Machine-learning estimates, not calculations

Cu3TaSe4(110) [P-43m] with a NdHg(110) [Pm-3m] overlayer by ML-predicted r²SCAN+rVV10 (remark: this method failed a lab check: work of separation) -> separation work 1.43 J/m^2
NiGe(101) [Pnma] with a ZrTe3(001) [P21/m] overlayer by ML-predicted r²SCAN+rVV10 -> separation work 1.24 J/m^2
F-43m LiZnN(110) on Fm-3m CeO2(110) by ML-predicted r²SCAN+rVV10 -> separation work 1.68 J/m^2
ScVO4(110) [I41/amd] with a Ti2InN(10-10) [P63/mmc] overlayer by ML-predicted r²SCAN+rVV10 (remark: this method failed a lab check: work of separation) -> separation work 1.27 J/m^2